These calculated values have been blurred a little, so none is exact.

We consider C_Ge or C_Si at the Si₀.₅Ge₀.₅/Ge(001) heterointerface (1.55 x 10^14 cm^-2) (remark: the alloy is an ordered stand-in), for which the approximate r²SCAN ΔE (substituting for Si in bulk Si₀.₅Ge₀.₅, relative to the main interface site) is 0.06 eV.
The minimum segregation energy for Ir dissolved in W at 600 K, according to approximate r²SCAN, is -2.29 eV.
Approximate HSE06 puts the ΔE_seg (GaN bulk → interface) for the Sc-for-Al or Sc-for-Ga substitution at the heterointerface of AlN on (0001)-oriented GaN (2.85 x 10^14 cm^-2) at about -0.07 eV.
System: F on O's site next to a vacancy of Y in cubic Y2O3 (Ia-3); functional: approximate r²SCAN; metastable (0/-1) charge transition level above the VBM: 0.69 eV.
If you need the (0/-2) charge transition level above the VBM for the Y_Zr–Y_Zr center in monoclinic ZrO₂, approximate r²SCAN gives about 0.6 eV.
For reference, the approximate r²SCAN (+3/+1) charge transition level above the VBM for the Hᵢ–Vac_O center in rocksalt MgO (remark: the atom fills the vacancy) is 0.0 eV.
In approximate r²SCAN, the segregation energy relative to bulk silicon associated with interstitial lithium at the interface of germanium grown on (111)-oriented silicon (1.95 x 10^14 cm^-2) is 0.02 eV.
Evaluating the ΔE_seg (In₀.₅Ga₀.₅As bulk → interface) for P in place of As at the interface of In0.5Al0.5As on In0.5Ga0.5As(001) (1.44×10¹⁴ per cm²) with approximate r²SCAN gives -0.10 eV.
The ΔG_seg at grain boundaries that approximate r²SCAN assigns to Tc in Au at 500 K is 0.1 eV.
Within the approximate HSE06 approximation, the pair binding energy (positive means attraction) for neutral defects for the Fᵢ–La_Ca center in fluorite CaF₂ takes the value about 7.57 eV.
Method: approximate r²SCAN; property: energy difference ΔE for Ge-site substitution in bulk-like Ge, measured from the main interface site; structure: Sn_Ge or Sn_Si at the Si₀.₅Ge₀.₅/Ge(001) heterointerface (1.55 x 10^14 cm^-2) (remark: the alloy is an ordered stand-in); value: about 0.10 eV.
[approximate r²SCAN] The lowest obtained energy ΔE_min at 4.21 Å defect spacing and charge 0, measured from the closest-pair configuration for F on O's site next to N on O's site in MgO (Fm-3m) is about -0.2 eV.
As for BN on ZrNBr, the band offset CBM(BN) − CBM(ZrNBr) with approximate r2SCAN+rVV10 with HSE06 band edges comes out at 3.7 eV.
For Mo0.75W0.25S2 on MoS2 (remark: this method failed a lab check: barrier for holes), the band offset VBM(MoS₂) − VBM(Mo₀.₇₅W₀.₂₅S₂) expected from approximate r2SCAN+rVV10 with HSE06 band edges is -0.41 eV.
Entry for the SrH₂(001) [Pnma]/LaNbO₄(110) [C2/c] interface: approximate r2SCAN+rVV10 with HSE06 band edges band offset VBM(SrH₂) − VBM(LaNbO₄) = about 1.7 eV.
Here the ΔE_seg (In₀.₅Ga₀.₅P bulk → interface) for the Te-on-P substitutional defect at the interface of In₀.₅Al₀.₅P on (001)-oriented In₀.₅Ga₀.₅P (0.78 x 10^14 cm^-2) is given by approximate r²SCAN as 0.0 eV.
